Output of a DFT surrogate.

Q: What does ML-r²SCAN with HSE06 band edges give for the Ta₂Ni/GaN(0001̄) interface (remark: this method failed a lab check)?
A: The electron barrier is 0.9 eV.

Task: estimate the ML-r²SCAN with HSE06 band edges result for the Pt₃Ga/AlP(001) interface (remark: this method failed a lab check).
Answer: electron barrier 0.8 eV

Q: What does ML-r²SCAN with HSE06 band edges give for the Ti₅Sn₃/Si(100) interface (remark: this method failed a lab check)?
A: The electron barrier is 0.3 eV.

Q: What does ML-r²SCAN with HSE06 band edges give for the CoAl/6H-SiC(0001̄) interface (remark: this method failed a lab check)?
A: The electron barrier is 0.9 eV.

Q: What does ML-r²SCAN with HSE06 band edges give for the Rh₂Si/SiGe(110) interface (remark: this method failed a lab check)?
A: The electron barrier is 0.7 eV.

Task: estimate the ML-r²SCAN with HSE06 band edges result for the Nb₃Ir/Si(111) interface, with Ge segregation (remark: this method failed a lab check).
Answer: electron barrier 0.4 eV

Q: What does ML-r²SCAN with HSE06 band edges give for Nb3In on AlGaN2(10-10) (remark: this method failed a lab check)?
A: The electron barrier is 1.8 eV.

Task: estimate the ML-r²SCAN with HSE06 band edges result for the NiAs/AlGaN₂(0001) interface (remark: this method failed a lab check).
Answer: electron barrier 1.6 eV

Q: What does ML-r²SCAN with HSE06 band edges give for the Pd₂As/ZnO(0001) interface (remark: this method failed a lab check)?
A: The electron barrier is 0.0 eV.

Q: What does ML-r²SCAN with HSE06 band edges give for the CuAl/Si(110) interface (remark: this method failed a lab check)?
A: The electron barrier is 0.6 eV.

Q: What does ML-r²SCAN with HSE06 band edges give for the Zr₃Si₂/ZnO(0001) interface (remark: this method failed a lab check)?
A: The electron barrier is -0.7 eV.

Q: What does ML-r²SCAN with HSE06 band edges give for the YC₂/Si(110) interface (remark: this method failed a lab check)?
A: The electron barrier is 0.5 eV.

Task: estimate the ML-r²SCAN with HSE06 band edges result for the VB₂/Ge(111) interface (remark: this method failed a lab check).
Answer: electron barrier 0.7 eV

Task: estimate the ML-r²SCAN with HSE06 band edges result for the LaB₆/CdTe(001) interface (remark: this method failed a lab check).
Answer: electron barrier 0.3 eV

Q: What does ML-r²SCAN with HSE06 band edges give for the ZrNi₃/AlP(001) interface (remark: this method failed a lab check)?
A: The electron barrier is 0.6 eV.

Q: What does ML-r²SCAN with HSE06 band edges give for Mo2N on InGaAs2(001) (remark: this method failed a lab check)?
A: The electron barrier is -0.1 eV.